Surrogate-model predictions

compound  space group  case  method  binding energy of the neutral pair [eV]
wurtzite AlN  P63mc  Ge replacing an Al atom next to Sn substituting for Al  ML-estimated HSE06  1.58